triclinic TiO$_4$C (#2)
functional: ML-r2SCAN+rVV10
predicted band gap: 2.89 eV

tetragonal Ba$_2$Rb$_2$CsBr$_7$ (#139)
functional: ML-r2SCAN+rVV10
effective mass of a hole (m*$_h$): 3.6 m₀

rhombohedral SnNa$_2$Rb$_2$P$_2$ (#166)
functional: ML-r2SCAN+rVV10
effective mass of a hole (m*$_h$): 1.47 m₀

triclinic In$_3$AuSe$_6$ (#2), (110)-oriented surface
functional: ML-r²SCAN
specific surface energy: 0.17 J/m2

KSbO3/KTa0.5Nb0.5O3 on BaHf0.75Ti0.25O3(001)
functional: an ML model of a dielectric-dependent hybrid with spin–orbit coupling
remark: this method failed a lab check
valence band offset (first layer relative to the second layer): -0.17 eV

cubic Pt$_2$Ca (#227), (331)-oriented surface
functional: ML-r²SCAN
specific surface energy: 1.43 J/m2

triclinic GaCu$_2$NdSr$_2$O$_7$ (#2)
functional: ML-HSE
high-frequency dielectric constant ε$_∞$: 4.23

monoclinic Sr$_4$SeS$_3$ (#12)
functional: ML-DD-r2SCANH with spin-orbit coupling
predicted band gap: 4.10 eV

rhombohedral TaLi$_8$Sb$_7$O$_{24}$ (#146), migration of the Li interstitial, ion charge: 1, path: the easiest
functional: ML-r2SCAN on a learned potential's paths
migration barrier: 0.92 eV

glassy In$_{0.54}$Si$_{0.29}$Ba$_{0.17}$O$_x$N$_y$ (N/(N+O) = 0.19)
functional: ML-r2SCAN+rVV10
remark: a learned potential made the glass
E: 82 GPa

monoclinic CuAl(11-2) deposited on hexagonal ScAl$_3$C$_3$(0001)
functional: ML-r2SCAN+rVV10 with HSE06 band edges
remark: this method failed a lab check
electron injection barrier: 0.59 eV

rhombohedral MoHgBa$_2$O$_6$ (#148), Ba$_{\mathrm{Hg}}$ center
functional: ML-r2SCAN with HSE06 band edges
remark: further charges may be stable
(+/0) charge transition level above the VBM: 0.68 eV

trigonal Ca$_2$I$_3$Br (#164)
functional: ML-HSE
predicted band gap: 4.64 eV

ErGa3 on AlN(10-10)
functional: ML-r²SCAN
specific interfacial energy: 1.53 J/m2

glassy As$_9$Sb$_{27}$Se$_{64}$
functional: ML-r2SCAN with HSE06's shift
remark: a learned potential made the glass; this method failed a lab check
predicted Tauc gap: 1.34 eV

monolayer WSSe (S side down) on NiSi2(111)
functional: ML-r2SCAN+rVV10
rigid work of separation: 0.35 J/m2

Ca4IBrN2 (Pn-3), (100) surface
functional: ML-r²SCAN
specific surface energy: 0.55 J/m2

monoclinic BaY$_2$Si$_6$O$_{16}$·5H$_2$O (#4)
functional: ML-HSE
predicted band gap: 6.89 eV

orthorhombic KB$_5$Ti$_2$O$_{12}$ (#55)
functional: ML-r²SCAN
directionally averaged lattice thermal conductivity κ$_l$ at 300 K for a monoisotopic composition (Peierls–Boltzmann equation, r2SCAN): 2.82 W/m·K

TaNi$_2$Ga on a SiGe(100) substrate
functional: ML-r²SCAN
specific interfacial energy: 0.64 J/m2

monoclinic Hf$_3$AuS$_6$ (#12), (001)-oriented surface
functional: ML-GGA-PBEsol
WF: 4.75 eV

orthorhombic TiAc$_2$O$_5$ (#62)
functional: ML-r²SCAN
r2SCAN electronic dielectric constant: 4.12

Ag2BeSiTeSe3 (Cm), Se vacancy
functional: ML-r2SCAN+rVV10 with HSE06 band edges
remark: further charges may be stable
(0/−) charge transition level above the VBM: 1.06 eV

Er$_{0.5}$Mg$_{0.5}$O$_{0.91}$N$_{0.23}$/Ge insulator-semiconductor interface
functional: ML-r2SCAN with hybrid band edges
remark: a learned potential made the glass; this method failed a lab check; 4f levels left out
electron tunneling barrier: 1.98 eV